Estimates, from a fitted model

Columns: ML-estimated atomic volume [Å³]; ML-estimated θ_D [K]; ML-estimated melting point [K]; ML-estimated formation energy [eV/atom]
Te10H6F3I3NO, 23.9 147 530 -0.44
C0.99N0.01, 6.12 1974 2200 -0.02
PtRb2SO6, 16.07 235 1000 -1.6
MoLiKO4, 16.47 288 1000 -2.3
La3Nb0.05V1.95N6, 14.08 443 1900 -1.5
SmAs3H5NO10, 11.72 316 750 -1.5
Er2Ba0.92Sr0.08NiO5, 13.40 362 2300 -3.1
Ti4Li3SmO12, 10.37 637 1700 -3.2
CdRb2C4N4, 25.5 117 400 -0.09
V2Ba3K2Cl4O7, 20.9 243 1200 -2.7
Ag3Sn3B2Rh3O15, 11.71 367 1500 -1.5
Ni3Bi2TeO9, 12.02 381 1500 -1.3
MoAsOPI6, 34.3 121 560 -0.47
Na5MnO6, 12.28 427 1000 -1.7
CeTlSiS4, 25.1 223 1400 -1.4
Na6CdS4, 23.3 299 1200 -1.2
Al2B8Cl3NaO18Sr4, 12.76 468 1500 -3.0
BaSiV2O8 [C2/m, monoclinic], 13.92 425 1500 -2.8
Rb0.99Cs0.01NbSe2O7, 16.28 280 1000 -1.8
Na2TiS5O [P21/c], 21.1 280 730 -1.3
CoZnCe2S5, 20.8 285 1600 -1.6
ZnSrCl4, 26.2 217 850 -2.1
Fe0.25Ni0.75MoO4 [C2/m], 12.59 400 1400 -1.8
FeSI7, 40.1 104 450 -0.08
CoLa2O12Sr2Te2, 13.31 406 1800 -2.5
Eu3Sm2Ge3, 28.0 221 1700 -0.9
Zn3Mg3Sb10Br6O24, 16.31 299 1200 -1.7
CaCd1.2Zn0.8Sb2, 27.1 218 1100 -0.51
YbSi0.2Ge0.8Ag, 19.84 227 1400 -0.57
Fe3In2S2, 16.91 272 1000 -0.31
ErSi2Ir, 16.97 304 2100 -1.0
Al5RbH5, 16.13 391 720 -0.11